Machine-learning estimates, not calculations

Compound & Symmetry & System & Functional & Result \\
\hline
diamond cubic Si & Fd-3m & P_Si-H_i complex & ML-estimated HSE06 & fixed-charge binding energy (q = +2) -0.48 eV \\
monoclinic HfO2 & - & Sc-on-Hf substitution and a single Mn interstitial on neighbouring sites & ML-estimated HSE06 & complex binding energy with E_F at the host's own trapped hole's level 1.08 eV \\
α-Al2O3 & - & interstitial N next to Ca occupying one Al site & surrogate HSE06 & binding energy (positive if they attract) (Ca_Al(-1) + N_i(+2) → Ca_Al–N_i(+1)) 1.4 eV \\
2H-AlN & - & As_N-Hf_Al complex & ML-estimated HSE06 & pair binding energy for a Fermi level at the conduction band's bottom 0.75 eV \\
Hf0.5Zr0.5O2 in hafnia's polar orthorhombic form, with Hf and Zr in alternate (001) planes & - & Si at a site normally held by Hf immediately neighbouring interstitial Li & ML-HSE06 & binding energy (attraction positive) for Si_Hf(-2) + Li_i(+1) → Si_Hf–Li_i(-1) 1.18 eV \\
β-Ga2O3 & - & Ge on Ga's site next to interstitial Cu & surrogate HSE06 & defect-pair binding energy for Ge_Ga(+1) + Cu_i(+1) → Ge_Ga–Cu_i(+2) -0.31 eV \\
wurtzite GaN & P63mc & Y at a site normally held by Ga and an interstitial Mn atom on neighbouring sites & ML-predicted HSE06 & neutral complex dissociation energy 0.25 eV \\
h-BN & - & Mg_B-Sc_B complex & ML-predicted HSE06 & pair binding energy at total charge +1 1.33 eV \\
4H-SiC & P63mc & As-on-Si substitution adjacent to an interstitial Cr atom & ML-estimated HSE06 & complex binding energy with E_F at mid-gap -0.43 eV \\
β-Si3N4 & P63/m & Be substituting for Si as a nearest neighbour of one C atom in place of a host Si atom & ML-estimated HSE06 & complex binding energy for total charge 0 1.43 eV \\
wurtzite ZnO & - & Ga on Zn's site next to Sn on Zn's site & ML-HSE06 & energy released by the reaction Ga_Zn(+1) + Sn_Zn(+1) → Ga_Zn–Sn_Zn(+2) -0.49 eV \\
monoclinic ZrO2 & - & single Ca atom replacing Zr in the first coordination shell of the B-on-Zr substitution & surrogate HSE06 & binding energy (positive if they attract) (between neutral defects) 1.45 eV \\
diamond-cubic Ge & Fd-3m & Al on Ge's site next to interstitial K & ML-predicted HSE06 & pair binding energy for a Fermi level at mid-gap 0.41 eV \\
low quartz (SiO2) & - & single O vacancy and an extra Cr atom between lattice sites side by side & surrogate HSE06 & binding energy of the complex formed via v_O(0) + Cr_i(+1) → v_O–Cr_i(+1) 0.93 eV \\
anatase TiO2 & - & Al_Ti substitution next to S replacing an O atom & ML-predicted HSE06 & neutral binding energy 1.54 eV \\
bulk 2H-WS2 & - & complex of Ti at a site normally held by W and substitutional K on the W site at nearest-neighbour separation & surrogate HSE06 & binding energy (positive if they attract) (Fermi level at the conduction band's bottom) -1.27 eV \\